Every entry in this file is a machine-learned estimate of what the listed functional would return, not a calculated or measured result. Some random noise has been added.

In the case of the Cr_i defect attached to a vacant site bordered by two Sn in substitutional positions in α-Ge, the incremental binding energy (separate cluster and interstitial minus the combined complex, all neutral) from surrogate DFT-HSE06 is about 2.2 eV.
The surrogate DFT-r2SCAN work of separation for an interface holding an amount of O equivalent to 0.20 ML between CuPd(110) and PtCoO₂(11-20) (remark: not checked against measurements) is 1.9 J m⁻².
We report the surrogate DFT-HSE06 pairing energy for neutral defects (energy released on pairing) for the Na-Pd pair (Na_Si–Pd_i) in diamond cubic silicon (Fd-3m, no. 227) as 2.71 eV.
For the binding energy (positive if they attract) (between neutral defects) for a pair made of a tungsten-on-germanium substitution and a phosphorus-on-silicon substitution (W_Ge–P_Si) in zinc-blende SiGe (ordered mixed crystal), the surrogate DFT-HSE06 value is about 1.7 eV.
Modelling an interstitial Mn atom added to a monovacancy with three Te substituted in its first shell in silicon-I with surrogate DFT-HSE06, one finds that the attachment energy (one extra neutral interstitial joining a neutral cluster, positive if bound) is 0.90 eV.
With exchange and correlation described by surrogate DFT-r2SCAN, the energy of segregation (dopant at the optimal interface site minus dopant in the semiconductor) for substitutional Be on the Si site at the junction of CrGe and Si(111) (remark: an idealized interface) is about -2.6 eV.
Going by surrogate DFT-r2SCAN, the interface segregation energy for the Ga-on-Ge substitution at the interface of Ge(111) with an overlayer of Ta (remark: an idealized interface) should be about 0.0 eV.
The short answer is that the surrogate DFT-HSE06 incremental interstitial binding energy for diamond cubic Si (Fd-3m) containing the C interstitial attached to a single Zn3V defect (remark: all defects neutral) is 3.4 eV.
The segregation energy (best interface site versus semiconductor bulk, negative values favour pile-up) that surrogate DFT-r2SCAN assigns to Au at an interstitial site sitting between the CaAl₂ (relaxed from COD 1010450) film and the Si(111) surface (remark: an idealized interface) is -2.46 eV.
The surrogate DFT-r2SCAN work of adhesion (energy per area to part the interface into relaxed surfaces, leaving the impurity where the energy is lower) for an overlayer of TiN(001) on CoSi(110) with an amount of H equivalent to 1/3 ML at the buried interface (remark: not checked against measurements) is 0.15 J m⁻².
Within the surrogate DFT-HSE06 approximation, the incremental binding energy (separate cluster and interstitial minus the combined complex, all neutral) for an interstitial H atom attached to a vacant site bordered by four C in substitutional positions in diamond-cubic germanium takes the value 3.3 eV.
With exchange and correlation described by surrogate DFT-HSE06, the complex binding energy (positive if bound) for neutral defects for the C-Re pair (C<sub>i</sub>–Re<sub>Si</sub>) in Si-I is 2.10 eV.
For a system consisting of a film of Cu(111) on NaTaO₃(010) with 13.4 atoms of C per square nanometre at the interface (remark: not checked against measurements), the surrogate DFT-r2SCAN relaxed separation work is 0.3 J m⁻².
Surrogate DFT-HSE06 | a substitutional Cd impurity complexed with a Pd interstitial defect in diamond cubic Si (Fd-3m, #227) | binding energy (positive if they attract) (between neutral defects) | 1.8 eV
Checked the surrogate DFT-r2SCAN interfacial dopant segregation energy for a single Ru interstitial at the interface of Ge(001) with an overlayer of Pt (fcc) (remark: an idealized interface) and got -1.9 eV.
[surrogate DFT-HSE06] The pair binding energy (energy of the isolated neutral defects minus that of the neutral pair) for the nearest-neighbour pair of an extra vanadium atom on the monolayer and the P-on-S substitution in single-layer WS₂ is about 2.72 eV.
The table lists the surrogate DFT-HSE06 stepwise interstitial binding energy for the defect in silicon-I made by adding the Al interstitial to the vacancy-centred NV cluster (remark: all defects neutral) as 5.4 eV.
With the surrogate r²SCAN+rVV10 functional, the film-substrate work of separation (including relaxation, with the impurity remaining on the surface where it is more stable) for MoO₂(100) covered first with a sheet density of 2.4e14 B atoms per cm² and then with Cu(111) (remark: this method has passed no lab check, and failed one on pairs that react) works out to 1.6 J m⁻².
